Wherever a method is named below, the value is a machine-learned estimate of what it would give, not a calculation or measurement. Some random noise has been added.

Checked the ML-r2SCAN segregation energy (negative when the best interface site is more stable than a site inside the semiconductor) for an interface between Mo3Ga and Si(001) containing one Fe atom in an interstitial position (remark: an idealized interface) and got -2.78 eV.
If you need the segregation energy (dopant energy at the best interface site minus that inside the semiconductor) for Fe at an interstitial site at the interface that Si(001) forms with Sc (hcp) (remark: an idealized interface), ML-r2SCAN gives -2.22 eV.
At the ML-r2SCAN level, the interfacial segregation energy for the amorphous Al0.6Ti0.4O1.7/Si(001) heterointerface hosting interstitial C (remark: an idealized interface; a learned potential made the glass) is -0.97 eV.
For Mg on the Si sublattice at an interface site in the NbS/Si(001) stack (remark: an idealized interface), ML-r2SCAN gives the interfacial segregation energy (energy at the preferred interface site, taking the semiconductor interior as zero) as -4.32 eV.
ML-r2SCAN segregation energy per dopant atom for an interstitial Ti atom at the boundary between Si(001) and a film of amorphous Al0.6Nd0.4O1.5 (remark: an idealized interface; a learned potential made the glass): -1.5 eV.
For Te occupying one Si site at the interface of YIr on Si(001) (remark: an idealized interface), ML-r2SCAN gives the best-site segregation energy as -2.3 eV.
Applied to ScSi on SiGe(110) with one As atom in place of a host Si atom at the interface (remark: an idealized interface), ML-r2SCAN gives the segregation energy (best interface site versus semiconductor bulk, negative values favour pile-up) as about -1.6 eV.
Property: segregation energy per dopant atom; system: Sn on the Si sublattice where Re meets Si(110) (remark: an idealized interface); ML-r2SCAN value: about -0.1 eV.
